- TlRbO2 (R-3m, #166): ML-DFT-r2SCAN electronic contribution to the dielectric constant from r2SCAN 4.71
- C28H40NiO2P2 (P-1, #2): ML-r2SCAN+rVV10 average electron effective mass 13.2 mₑ
- CuNi4O5 (C2/m): ML-r2SCAN+U average electron effective mass 3.7 mₑ
- Cu2Zr (Cmcm, #63), neutral missing Zr atom (v_Zr), Zr-rich limit: ML-DFT-r2SCAN formation energy 2.56 eV
- ZnLaCsS3 (Cmcm, #63), (001) surface plane: ML-RPBE E_ads(O) from RPBE 1.69 eV
- BaZr0.75Ti0.25O3–Sr0.5Pb0.5SnO3 heterointerface grown on SrZrO3(001): an ML model of a dielectric-dependent hybrid + SOC (remark: this method failed a lab check) electron barrier from the first layer into the second layer -0.63 eV
- Sc3In2Ti2 (Cmmm): ML-DFT-r2SCAN intraband plasma frequency 1.97 eV
- 1L-MoSi2N4/V (110) interface: ML-r2SCAN+rVV10 rigid work of separation 1.10 J/m²
- amorphous AlHfOx (Al:Hf = 86:14): ML-r2SCAN+rVV10 (remark: a learned potential made the glass) tensile modulus 161 GPa
- Y2C3Te (C2/m, #12): ML-r2SCAN+rVV10 bulk modulus 72 GPa
- amorphous Si0.52P0.26Ga0.22Ox: ML-r2SCAN+rVV10 (remark: a learned potential made the glass) ρ 2.66 g cm⁻³
- CuTbBaSe3 (Cmcm, #63): ML-r2SCAN+rVV10 average electron effective mass 0.54 mₑ